Predictions of a model fitted to DFT for possibly hypothetical materials (not first-principles results).

Co<sub>6</sub>AgP<sub>4</sub> in P-6m2, hexagonal
functional: ML-r2SCAN meta-GGA
remark: without LO-TO splitting
top zone-centre optical mode: 448 cm⁻¹